These calculated values have been blurred a little, so none is exact

α-Al2O3 (space group R-3c), Ge on Al's site next to N on O's site | approximate HSE06 hybrid DFT | (+1/0) level relative to the valence band maximum 2.07 eV